Surrogate-model predictions for known or invented materials:

When Mn4AlSn4O14 (I212121) is calculated with ML-HSE06, the predicted band gap is 1.75 eV.
When a-Si18.4Zr6.5Ba5.8Al5.4O63.8 is calculated with ML-r2SCAN with HSE06's shift (remark: a learned potential made the glass; this method failed a lab check), the predicted optical band gap (Tauc) is 5.86 eV.
When the (012) surface plane of UTl2Te3Se3 (Pmma) is calculated with ML-r2SCAN+rVV10, the E_surf is 0.33 J m⁻².
When a dilute Zr impurity in Re (P63/mmc) is calculated with ML-r2SCAN, the enthalpy of solution from the pure element is 0.57 eV.
When a-Al17Si15.9Zr3.3O63.8 is calculated with ML-r2SCAN+rVV10 (remark: a learned potential made the glass), the density (d) is 2.90 g/cm^3.
When Zr3CoNiAgAl3 (P-6) is calculated with ML-r2SCAN, the rigidity modulus is 72 GPa.
We ran ML-r2SCAN, quasi-harmonic to first order on YAuGe (P-62m) and found that its mean linear thermal expansion coefficient at 300 K from r2SCAN is 13.7 ppm/°C.
When a dilute Cu impurity in Nb (P63/mmc) is calculated with ML-r2SCAN, the enthalpy of solution from the pure element is 0.44 eV.
We ran ML-r2SCAN on BaZn2AlGe (I4mm) and found that its ΔHf is -0.38 eV/atom.
We ran ML-r2SCAN with HSE06 band edges on the Si_P defect in Zn7P10 (Fdd2) (in the growth that favours it most) (remark: further charges may be stable) and found that its midgap formation energy is 0.89 eV.
We ran ML-r2SCAN with HSE06 band edges on HfZn2 on BP(001) (remark: this method failed a lab check) and found that its Schottky barrier to the conduction band is 1.01 eV.
When Ba2Fe14Ge5Ir2Au4 (Pmc21) is calculated with ML-r2SCAN, the ΔHf is -0.13 eV/atom.
We ran an ML model of a learned potential on a-GaGeSbSe (atomic ratio Ga:Ge:Sb:Se = 8:26:11:55) and found that its mass per unit volume is 4.80 g/cm^3.
We ran ML-r2SCAN on BaLa3LuSi3O13 (P63) and found that its mh is 6.4 m_0.
We ran ML-r2SCAN+rVV10 with HSE06 band edges on the Cd_K defect in K2CdCl4 (I4/mmm) (in the growth that favours it most) (remark: further charges may be stable) and found that its midgap formation energy is 0.07 eV.
When Zn4H7W4N4 (R3m) is calculated with ML-r2SCAN, the rigidity modulus is 73 GPa.